Task: estimate the ML model of a dielectric-dependent hybrid with spin–orbit coupling result for the junction between KTaO3 and SrSn0.5Ti0.5O3 on GdScO3(001) (remark: this method failed a lab check).
Answer: VBO (KTaO3 − SrSn0.5Ti0.5O3) 0.13 eV

Task: estimate the ML model of a dielectric-dependent hybrid with spin–orbit coupling result for the junction between La0.5Bi0.5Al0.75Sc0.25O3 and KNbO3 on GdScO3(001) (remark: this method failed a lab check).
Answer: VBO (La0.5Bi0.5Al0.75Sc0.25O3 − KNbO3) 0.33 eV

Q: What does an ML model of a dielectric-dependent hybrid with spin–orbit coupling give for the junction between Na0.5Ag0.5SbO3 and NaSbO3 on LaGa0.75Sc0.25O3(001) (remark: this method failed a lab check)?
A: The VBO (Na0.5Ag0.5SbO3 − NaSbO3) is 1.41 eV.

Task: estimate the ML model of a dielectric-dependent hybrid with spin–orbit coupling result for the junction between SrZrO3 and SrHf0.5Ti0.5O3 on Ba0.5Sr0.5HfO3(001) (remark: this method failed a lab check).
Answer: VBO (SrZrO3 − SrHf0.5Ti0.5O3) -0.41 eV

Task: estimate the ML model of a dielectric-dependent hybrid with spin–orbit coupling result for the junction between β-(In0.25Ga0.75)2O3 and β-(Al0.375Ga0.625)2O3 on β-Ga2O3(010) (remark: this method failed a lab check).
Answer: VBO (β-In0.5Ga1.5O3 − β-Al0.75Ga1.25O3) 0.01 eV

Q: What does an ML model of a dielectric-dependent hybrid with spin–orbit coupling give for the junction between Ba0.5Pb0.5TiO3 and BaZr0.25Sn0.75O3 on SrZr0.25Sn0.75O3(001) (remark: this method failed a lab check)?
A: The VBO (Ba0.5Pb0.5TiO3 − BaZr0.25Sn0.75O3) is 1.29 eV.

Q: What does an ML model of a dielectric-dependent hybrid with spin–orbit coupling give for the junction between KSbO3 and Ba0.5Sr0.5Hf0.75Ti0.25O3 on Y0.5Bi0.5ScO3(001) (remark: this method failed a lab check)?
A: The VBO (KSbO3 − Ba0.5Sr0.5Hf0.75Ti0.25O3) is -0.22 eV.

Task: estimate the ML model of a dielectric-dependent hybrid with spin–orbit coupling result for the junction between K0.5Na0.5TaO3 and LaAl0.25Sc0.75O3 on Ba0.5Ca0.5TiO3(001) (remark: this method failed a lab check).
Answer: VBO (K0.5Na0.5TaO3 − LaAl0.25Sc0.75O3) -0.28 eV

Q: What does an ML model of a dielectric-dependent hybrid with spin–orbit coupling give for the junction between NaTaO3 and KNbO3 on SrTiO3(001) (remark: this method failed a lab check)?
A: The VBO (NaTaO3 − KNbO3) is -0.31 eV.

Q: What does an ML model of a dielectric-dependent hybrid with spin–orbit coupling give for β-Ga2O3/β-Al1.25Ga0.75O3 on β-Al0.5In0.25Ga1.25O3(−201) (remark: this method failed a lab check)?
A: The VBO (β-Ga2O3 − β-Al1.25Ga0.75O3) is 0.26 eV.

Q: What does an ML model of a dielectric-dependent hybrid with spin–orbit coupling give for the junction between CaSnO3 and KTa0.5Nb0.5O3 on LaScO3(001) (remark: this method failed a lab check)?
A: The VBO (CaSnO3 − KTa0.5Nb0.5O3) is -0.73 eV.

Q: What does an ML model of a dielectric-dependent hybrid with spin–orbit coupling give for the junction between Sr0.5Pb0.5Zr0.75Hf0.25O3 and Sr0.5Pb0.5Hf0.75Sn0.25O3 on PrScO3(001) (remark: this method failed a lab check)?
A: The VBO (Sr0.5Pb0.5Zr0.75Hf0.25O3 − Sr0.5Pb0.5Hf0.75Sn0.25O3) is 0.21 eV.

Q: What does an ML model of a dielectric-dependent hybrid with spin–orbit coupling give for the junction between β-Al1.25In0.25Ga0.5O3 and β-(Al0.25Ga0.75)2O3 on β-Al0.75Ga1.25O3(010) (remark: this method failed a lab check)?
A: The VBO (β-Al1.25In0.25Ga0.5O3 − β-Al0.5Ga1.5O3) is -0.20 eV.

Task: estimate the ML model of a dielectric-dependent hybrid with spin–orbit coupling result for NaTa0.25Nb0.75O3/LaAl0.25Lu0.75O3 on K0.5Ag0.5NbO3(001) (remark: this method failed a lab check).
Answer: VBO (NaTa0.25Nb0.75O3 − LaAl0.25Lu0.75O3) -0.42 eV

Q: What does an ML model of a dielectric-dependent hybrid with spin–orbit coupling give for the junction between NaNbO3 and SrTiO3 on SrHf0.25Ti0.75O3(001) (remark: this method failed a lab check)?
A: The VBO (NaNbO3 − SrTiO3) is -0.27 eV.

Q: What does an ML model of a dielectric-dependent hybrid with spin–orbit coupling give for BaHf0.5Ti0.5O3/LaScO3 on SrZrO3(001) (remark: this method failed a lab check)?
A: The VBO (BaHf0.5Ti0.5O3 − LaScO3) is 0.05 eV.

Task: estimate the ML model of a dielectric-dependent hybrid with spin–orbit coupling result for β-In0.25Ga1.75O3/β-Al1.5Ga0.5O3 on β-AlGaO3(010) (remark: this method failed a lab check).
Answer: VBO (β-In0.25Ga1.75O3 − β-Al1.5Ga0.5O3) 0.16 eV

Q: What does an ML model of a dielectric-dependent hybrid with spin–orbit coupling give for the junction between β-AlGaO3 and β-Al1.5In0.25Ga0.25O3 on β-AlGaO3(−201) (remark: this method failed a lab check)?
A: The VBO (β-AlGaO3 − β-Al1.5In0.25Ga0.25O3) is -0.10 eV.

Task: estimate the ML model of a dielectric-dependent hybrid with spin–orbit coupling result for the junction between SrZr0.5Ti0.5O3 and BaTiO3 on LaScO3(001) (remark: this method failed a lab check).
Answer: VBO (SrZr0.5Ti0.5O3 − BaTiO3) -0.52 eV

Task: estimate the ML model of a dielectric-dependent hybrid with spin–orbit coupling result for the junction between Ba0.5Sr0.5Hf0.75Ti0.25O3 and Ba0.5Pb0.5Hf0.5Ti0.5O3 on KNbO3(001) (remark: this method failed a lab check).
Answer: VBO (Ba0.5Sr0.5Hf0.75Ti0.25O3 − Ba0.5Pb0.5Hf0.5Ti0.5O3) -0.96 eV

Task: estimate the ML model of a dielectric-dependent hybrid with spin–orbit coupling result for the junction between SrSnO3 and YScO3 on SrTiO3(001) (remark: this method failed a lab check).
Answer: VBO (SrSnO3 − YScO3) -0.87 eV

Task: estimate the ML model of a dielectric-dependent hybrid with spin–orbit coupling result for the junction between β-Al0.25In0.25Ga1.5O3 and β-(In0.25Ga0.75)2O3 on β-Al0.25In0.5Ga1.25O3(−201) (remark: this method failed a lab check).
Answer: VBO (β-Al0.25In0.25Ga1.5O3 − β-In0.5Ga1.5O3) -0.11 eV

Task: estimate the ML model of a dielectric-dependent hybrid with spin–orbit coupling result for the junction between β-(Al0.25Ga0.75)2O3 and β-(In0.25Ga0.75)2O3 on β-Al0.25Lu1.75O3(010) (remark: this method failed a lab check).
Answer: VBO (β-Al0.5Ga1.5O3 − β-In0.5Ga1.5O3) 0.08 eV

Q: What does an ML model of a dielectric-dependent hybrid with spin–orbit coupling give for PbHf0.25Sn0.75O3/KTa0.25Nb0.75O3 on LaGaO3(001) (remark: this method failed a lab check)?
A: The VBO (PbHf0.25Sn0.75O3 − KTa0.25Nb0.75O3) is 0.77 eV.